KNa2PS4 (space group P-421c); ML-r2SCAN meta-GGA; ΔE_f -1.08 eV per atom
Rb4Zn3Cl10 (space group Cmce), (001) facet, from the bulk band edges; ML-HSE06 hybrid DFT; IP 7.80 eV
Ca(111) on YPO4(100) (zircon structure); ML-r2SCAN+rVV10 (remark: this method failed a lab check); ideal work of separation 0.92 J/m2
C20H14OS (space group P21/m); ML-r2SCAN+rVV10; electron band mass 4.4 mₑ
RbVO(SO4)2 (space group P21/c); ML-r2SCAN meta-GGA; ΔE_f -1.85 eV per atom
BaSn3O4 (space group P-62c), interstitial H; an ML model of the study of a defect (r2SCAN, against HSE06's band edges) (remark: further charges may be stable); ΔE_f of the defect at midgap under optimal growth conditions for its formation 1.34 eV
CsRb3S2 (space group P-3m1), (0001) facet, from the bulk band edges; ML-r2SCAN+rVV10; IP 2.41 eV
Gd2V3Mo3Rh6 (space group Fmmm); ML-r2SCAN meta-GGA; bare plasma frequency ω_pl 3.36 eV
amorphous As-Se-W (39 at.% Se and 19 at.% W, balance As); ML-r2SCAN with HSE06's shift (remark: a learned potential made the glass; this method failed a lab check); predicted Tauc-plot optical bandgap 1.45 eV
amorphous SiBYON (26.4 at.% Si, 11.8 at.% B, 1.2 at.% Y, 37.6 at.% O and 23.1 at.% N); ML-r2SCAN with HSE06's shift (remark: a learned potential made the glass; this method failed a lab check); predicted Tauc-plot optical bandgap 5.17 eV
Rh2GeAs (space group Pmn21), (120) surface; ML-r2SCAN+rVV10; E_surf 1.76 J/m2
CdGa4Sb4S (space group I-4), temperature: 300; ML-r2SCAN+rVV10; isotopically pure average lattice thermal conductivity at 300 K (r2SCAN, BTE) 7.6 W/(m K)